Surrogate-model predictions for real and hypothetical materials

1. cadmium selenide (000-1) covered by ScPd: ML-r²SCAN interfacial energy σ -0.65 J m⁻²